At the ML-r2SCAN+rVV10 level, F$\bar{4}$3m gallium nitride (110) with a P4/nmm BaHfN$_{2}$(001) overlayer shows a minimum distance across the interface d$_{min}$ of 2.0 angstrom.

At the ML-r2SCAN+rVV10 level, Fm-3m SrF2(111) on F-43m ZnS(110) shows a minimum distance across the interface d$_{min}$ of 2.0 angstrom.

At the ML-r2SCAN+rVV10 level, P$\bar{3}$m1 magnesium antimonide (0001) with a R$\bar{3}$c alumina(01$\bar{1}$2) overlayer shows a minimum distance across the interface d$_{min}$ of 2.0 angstrom.

According to ML-r2SCAN+rVV10, Cmc2$_{1}$ disilicon dinitride oxide (110) with a P4/mmm MnGa(110) overlayer has a minimum distance across the interface d$_{min}$ of 2.0 angstrom.

At the ML-r2SCAN+rVV10 level, P$\bar{3}$m1 lanthanum oxysulfide (0001) with a P2/c gadolinium tantalate (11$\bar{1}$) overlayer shows a minimum distance across the interface d$_{min}$ of 2.1 angstrom.

At the ML-r2SCAN+rVV10 level, P63mc BeO(11-20) on I4/mcm Mo5Si3(100) shows a minimum distance across the interface d$_{min}$ of 2.1 angstrom.

According to ML-r2SCAN+rVV10, P6$_{3}$mc cadmium selenide (10$\bar{1}$0) with a Fm$\bar{3}$m cadmium fluoride (111) overlayer, fit 2 has a minimum distance across the interface d$_{min}$ of 2.3 angstrom.

At the ML-r2SCAN+rVV10 level, Pm$\bar{3}$m ZrIr$_{3}$(111) with a P$\bar{3}$m1 zirconium diselenide (0001) overlayer shows a minimum distance across the interface d$_{min}$ of 2.5 angstrom.

At the ML-r2SCAN+rVV10 level, Fm-3m CaS(100) on P-4m2 CdZnTe2(100) [zincblende (110)] shows a minimum distance across the interface d$_{min}$ of 2.7 angstrom.

At the ML-r2SCAN+rVV10 level, Fm$\bar{3}$m copper(110) with a C2/m Nb$_{2}$Se(001) overlayer shows a minimum distance across the interface d$_{min}$ of 2.4 angstrom.

At the ML-r2SCAN+rVV10 level, Fm$\bar{3}$m strontium fluoride (110) with a P4/nmm AgLaOS(001) overlayer shows a minimum distance across the interface d$_{min}$ of 2.3 angstrom.

According to ML-r2SCAN+rVV10, C2/c bismuth dioxide (100) with a P6$_{3}$/mmc titanium(10$\bar{1}$1) overlayer has a minimum distance across the interface d$_{min}$ of 1.8 angstrom.